Predictions of a model fitted to DFT for possibly hypothetical materials:

Q: What does ML-r2SCAN give for Co3FeHf2 (R-3m)?
A: The average linear thermal expansion coefficient at 300 K is 9 10⁻⁶/K.

Q: What does ML-r2SCAN give for Ga4Ge2PtSr (P4/mmm)?
A: The estimated bandgap is 0.0 eV.

Task: estimate the ML-r2SCAN result for the (100) surface plane of Ag3Sb4Y3 (I-43d).
Answer: valence band maximum below the vacuum level 4.3 eV

Task: estimate the ML-r2SCAN result for the (201) surface plane of CaLa2Ni8Sc2Zn6 (Cmc21).
Answer: E_vac − EF 3.4 eV

Task: estimate the ML-r2SCAN result for the a-Al2O3/crystalline TaZr interface, interfacial oxygen 4.5 nm⁻² (remark: a learned potential made the glass; this method failed a lab check).
Answer: effective work function of the metal on the dielectric 3.7 eV

Task: estimate the ML-r²SCAN+rVV10 result for hexagonal BN(0001)/tetragonal HgCdTe2(100) [zincblende (110)], lattice match 3 (remark: this method failed a lab check).
Answer: work per unit area to separate the interface into two free surfaces 0.2 J m-2

Q: What does ML-r2SCAN give for the a-SiO2/crystalline Re interface (remark: a learned potential made the glass)?
A: The unrelaxed interfacial separation energy per unit area is 1.1 J m-2.

Q: What does ML-r²SCAN+rVV10 with HSE06 band edges give for the Zr(0001)/B-type pentoxide-structured Ta2O5(110) interface?
A: The electron injection barrier is 0.6 eV.

Task: estimate the ML-r²SCAN+rVV10 result for C13H14ClNO7Se (P-1).
Answer: enthalpy of formation -0.3 eV per atom

Q: What does ML-r²SCAN+rVV10 give for the Cu(001)/ZrO2(210) (polar orthorhombic hafnia type) interface (remark: this method failed a lab check)?
A: The reversible work per unit area to separate the interface into two free surfaces is 1.2 J m-2.

Q: What does ML-r²SCAN+U give for CoF6Ir (P-1)?
A: The conduction-band effective mass is 11 mₑ.

Task: estimate the ML-DD-r²SCANH with spin-orbit coupling result for BaCuSe3Y (Pnma).
Answer: estimated bandgap 2.0 eV

Task: estimate the ML-r²SCAN+rVV10 result for Ac9Bi2Br8 (R-3m).
Answer: enthalpy of formation -1.7 eV per atom

Q: What does ML-r²SCAN+rVV10 with HSE06 band edges give for B1 MgO(100) grown on tetragonal CuInSe2(110)?
A: The hole barrier from the film into the substrate is -1.7 eV.

Q: What does ML-r²SCAN+U on a learned potential's paths give for Ni diffusing interstitially in HfNiO3 (R-3) (ion charge: 2, path: the easiest)?
A: The Em is 2.3 eV.

Q: What does ML-r2SCAN give for IrGe on diamond(001)?
A: The specific interface energy γi is 3.9 J m-2.